Approximate values from a learned model for real and hypothetical materials (not first-principles results).

[ML-HSE06] Lu2CuO4 (I4/mmm), (001) surface, from the bulk band edges: ionisation energy = 7.4 eV
[ML-HSE06] barium thorium oxide BaThO3 (Pnma): estimated band gap Eg = 5.5 eV
[ML-r2SCAN+rVV10 with HSE06 band edges] orthorhombic ScAlN2 (100) [wurtzite (11-20)] on rhombohedral CaPtF6 (01-12): valence band offset ΔEv (positive if lower in the substrate) = 2.4 eV
[ML-r2SCAN] HSi (C2/c): εs = 6.5